{"compound": "TiGeWO6", "space_group": "Cc", "system": "W migration by the interstitial mechanism, charge: 2, path: the easiest", "method": "ML-r2SCAN on a learned potential's paths", "migration barrier [eV]": 1.5}
{"compound": "Bi₃Sc gate on amorphous ZrO₂", "method": "ML-r²SCAN", "remark": "a learned potential made the glass", "unrelaxed work of separation [J/m²]": 1.5}
{"compound": "InZn₂Pr₆", "space_group": "Immm, No. 71", "method": "ML-r²SCAN", "plasma frequency [eV]": 1.7}
{"compound": "Bi₃Zr gate on amorphous ZrO₂", "method": "ML-r²SCAN", "remark": "a learned potential made the glass", "unrelaxed work of separation [J/m²]": 1.1}
{"compound": "NaSbO3/PbSn0.25Ti0.75O3 on CaTiO3(001)", "method": "an ML model of a dielectric-dependent hybrid+SOC", "remark": "this method failed a lab check", "electron barrier from the first layer into the second [eV]": 0.7}
{"compound": "AlInMgS₄", "space_group": "R3m, No. 160", "method": "ML-r²SCAN", "shear modulus [GPa]": 18}
{"compound": "Cmcm TiSi2(010) on R-3m RbErS2(10-14)", "method": "ML-r2SCAN+rVV10 with HSE06 band edges", "remark": "this method failed a lab check; 4f levels left out", "electron barrier [eV]": 0.7}
{"compound": "Rh₃Mn₂V", "space_group": "Pmmm, No. 47", "system": "(102) face", "method": "ML-r²SCAN", "surface energy [J/m²]": 2.3}
{"compound": "C₆H₁₂CaO₁₄W₂", "space_group": "P1̄, No. 2", "method": "ML-r2SCAN and r2SCAN+rVV10", "static dielectric constant": 5.1}
{"compound": "PbCu₂GeS₄", "space_group": "I4̄, No. 82", "system": "(100) face", "method": "ML-r2SCAN+rVV10", "ionization potential [eV]": 5.2}
{"compound": "a-SiO₂-ZrO₂-ZnO (21 mol% ZrO₂ and 20 mol% ZnO, balance SiO₂)", "method": "ML-r²SCAN", "remark": "a learned potential made the glass", "static dielectric constant": 8}
{"compound": "amorphous Al0.5Zn0.5O1.5N0.17 on 3C-SiC", "method": "ML-r2SCAN with hybrid band edges", "remark": "a learned potential made the glass; this method failed a lab check", "electron barrier [eV]": 1.2}